These calculated values have been blurred a little, so none is exact

approximate HSE run on SnO (P4/nmm), Si hopping between interstitial positions, tetragonal, +2 charge state (remark: r2SCAN's barrier changed by +0.76 eV from the smaller supercell to the larger, so it may not be converged in the cell's size; The r2SCAN search in 216 sites also met a path whose top is at only about 1.3 eV) finished: Em in the (0 0 1) plane = 1.67 eV
approximate HSE run on α-Ge, F_i center finished: (+1/−1) level relative to the valence band maximum = 0.07 eV